Machine-learning estimates, not calculations

| Crystal | Theory | Remark | Result |
|---|---|---|---|
| P-3m1 SrZn2P2(0001) on P41212 SiO2(001) | surrogate r2SCAN+rVV10 | - | work of separation (WoS) 1.28 J/m2 |
| trigonal Nd2O3 (0001)/rhombohedral MgPSe3 (0001) | surrogate r2SCAN+rVV10 | - | work of separation (WoS) 0.37 J/m2 |
| ζ-Fe2N-type V2C (110) covered by Zr (0001) | surrogate r2SCAN+rVV10 | this method has passed no lab check, and failed one on pairs that react | interfacial cleavage energy 4.31 J/m2 |
| orthorhombic Sc2S3 (001)/cubic InP (110) | surrogate r2SCAN+rVV10 | - | work of separation (WoS) 0.64 J/m2 |